Machine-learning estimates, not calculations

ML-r²SCAN+rVV10 gives tetragonal manganese aluminum (001)/hexagonal scandium monotelluride (10-11) an interfacial work of separation of 2.1 J/m^2.

ML-r²SCAN+rVV10 predicts that hexagonal vanadium diboride (10-12)/NaTl-type LiGa(110) has an interfacial work of separation of 2.8 J/m^2.

ML-r²SCAN+rVV10 predicts that Pm-3m Pd3Sn(111) on I4/mcm Ta5Si3(110) has an interfacial work of separation of 3.8 J/m^2.

ML-r²SCAN+rVV10 predicts that monoclinic tantalum triselenide (10-2)/cubic cesium lead fluoride (100) (remark: this method failed a lab check: work of separation) has an interfacial work of separation of 0.4 J/m^2.

ML-r²SCAN+rVV10 predicts that cubic V3Ge(100)/bcc vanadium(100) has an interfacial work of separation of 4.5 J/m^2.

ML-r²SCAN+rVV10 gives cubic hafnium nitride (100)/tetragonal strontium orthotitanate (001) (remark: this method failed a lab check: work of separation) an interfacial work of separation of 1.1 J/m^2.

ML-r²SCAN+rVV10 predicts that I4/mmm In(110) on Pm-3m LuPd(110) has an interfacial work of separation of 1.9 J/m^2.

ML-r²SCAN+rVV10 predicts that hexagonal molybdenum monocarbide (11-20)/cubic cobalt aluminide (110) has an interfacial work of separation of 3.8 J/m^2.